# Output of a DFT surrogate for materials that may not exist (not first-principles results)

According to ML-DFT (r2SCAN), La4Cd3Bi (space group R-3m) has a lowest plasmon of 11.0 eV.
According to ML-DFT (r2SCAN), orthorhombic Sc5TiGa5Rh4Au3 (space group Ibam) has a lowest plasmon of 13.8 eV.